Within ML-HSE06 on a learned potential's paths, migration of the Ca vacancy in orthorhombic Ca2O4Si (space group Pnma, no. 62) (ion charge: 2, path: the easiest) is found to have an activation energy for migration of 0.92 eV.

Within ML-r2SCAN+U on a learned potential's paths, Ti migration by the vacancy mechanism in MnTi(PO4)2 (space group P21/m) (charge: 3, path: the easiest) is found to have an activation energy for migration of 2.39 eV.

Within ML-r2SCAN on a learned potential's paths, Ta migration by the vacancy mechanism in Ta4SiAg14S15 (space group C2) (charge: 1, path: the easiest) is found to have an activation energy for migration of 1.87 eV.

Within ML-HSE06 on a learned potential's paths, migration of the Mg vacancy in hexagonal AlInMg2O5 (space group P6_3/mmc, no. 194) (ion charge: 2, path: the easiest) is found to have an activation energy for migration of 1.52 eV.

Within ML-r2SCAN on a learned potential's paths, migration of the Ga vacancy in monoclinic CaGa6O18Ti4 (space group C2/m, no. 12) (ion charge: 3, path: the easiest) is found to have an activation energy for migration of 1.42 eV.

Migration of the N vacancy in orthorhombic C3H8CoN2O6 (space group P2_12_12_1, no. 19) (ion charge: 2, path: the easiest) was studied in ML-r2SCAN+U on a learned potential's paths, where its activation energy for migration equals 1.20 eV.

Within ML-r2SCAN on a learned potential's paths, interstitial Zn (Zn_i) diffusion in rhombohedral O12W6Zn (space group R-3, no. 148) (ion charge: 2, path: the easiest) is found to have an activation energy for migration of 0.85 eV.

Within ML-r2SCAN on a learned potential's paths, interstitial Si (Si_i) diffusion in fluorite-type NiSi2 (path: the easiest) is found to have an activation energy for migration of 0.69 eV.

Interstitial P (P_i) diffusion in orthorhombic P2Ti (space group Fddd, no. 70) (path: the easiest) was studied in ML-r2SCAN on a learned potential's paths, where its activation energy for migration equals 0.49 eV.

Within ML-r2SCAN on a learned potential's paths, migration of the Zr vacancy in trigonal O6Se2Zr (space group P-3m1, no. 164) (ion charge: 2, path: the easiest) is found to have an activation energy for migration of 2.16 eV.

Migration of the Ba vacancy in monoclinic Ba3O9W2 (space group C2/c, no. 15) (ion charge: 2, path: the easiest) was studied in ML-r2SCAN on a learned potential's paths, where its activation energy for migration equals 1.04 eV.

Migration of the O vacancy in triclinic KNa4O9Sb5Se2 (space group P1, no. 1) (ion charge: -2, path: the easiest) was studied in ML-r2SCAN on a learned potential's paths, where its activation energy for migration equals 0.57 eV.

Migration of the La vacancy in orthorhombic La3NbO7 (space group Cmcm, no. 63) (ion charge: 3, path: the easiest) was studied in ML-r2SCAN on a learned potential's paths, where its activation energy for migration equals 1.75 eV.

Within ML-r2SCAN+rVV10 on a learned potential's paths, interstitial S (S_i) diffusion in orthorhombic Au3BaGaS4 (space group Pna2_1, no. 33) (path: the easiest) is found to have an activation energy for migration of 0.67 eV.

Mg migration by the vacancy mechanism in Mg3Mn6O11 (space group P-3m1) (charge: 2, path: the easiest) was studied in ML-r2SCAN on a learned potential's paths, where its activation energy for migration equals 0.98 eV.

Within ML-r2SCAN on a learned potential's paths, migration of the Ge vacancy in orthorhombic Ge2Sc (space group Cmcm, no. 63) (path: the easiest) is found to have an activation energy for migration of 0.35 eV.

Interstitial Al (Al_i) diffusion in monoclinic Al2N21Nb8 (space group C2/m, no. 12) (ion charge: 1, path: the easiest) was studied in ML-r2SCAN on a learned potential's paths, where its activation energy for migration equals 1.42 eV.

Within ML-HSE06 on a learned potential's paths, migration of the Li vacancy in tetragonal C2LiSi (space group P-4n2, no. 118) (ion charge: 3, path: the easiest) is found to have an activation energy for migration of 0.65 eV.

Within ML-HSE06 on a learned potential's paths, Hf migration by the vacancy mechanism in CsNa2TlHfO4 (space group Ima2) (charge: 2, path: the easiest) is found to have an activation energy for migration of 1.99 eV.

Within ML-r2SCAN on a learned potential's paths, migration of the P vacancy in monoclinic P2PtSr8 (space group C2/m, no. 12) (path: the easiest) is found to have an activation energy for migration of 1.62 eV.

Interstitial Sr (Sr_i) diffusion in tetragonal LaMgNbO6Sr (space group I-4, no. 82) (ion charge: 1, path: the easiest) was studied in ML-HSE06 on a learned potential's paths, where its activation energy for migration equals 0.60 eV.

Interstitial Al (Al_i) diffusion in triclinic Al2FeO12V3 (space group P-1, no. 2) (ion charge: 3, path: the easiest) was studied in ML-r2SCAN on a learned potential's paths, where its activation energy for migration equals 1.21 eV.

Migration of the Mo vacancy in monoclinic GdMo2O9Sb (space group C2/c, no. 15) (ion charge: 2, path: the easiest) was studied in ML-r2SCAN on a learned potential's paths, where its activation energy for migration equals 2.04 eV.

Se migration by the interstitial mechanism in Ta8CrSe4S4 (space group Immm) (path: the easiest) was studied in ML-r2SCAN on a learned potential's paths, where its activation energy for migration equals 0.90 eV.